Estimated by a model fitted to DFT

formula, theory, remark, interfacial work of separation [J/m^2]
PtTe2(0001) deposited on SiO2(001) [I-42d], ML-r2SCAN+rVV10, this method failed a lab check: work of separation, 0.58
NbGe2(0001) deposited on Ba3As2O8(0001), ML-r2SCAN+rVV10, this method failed a lab check: work of separation, 0.58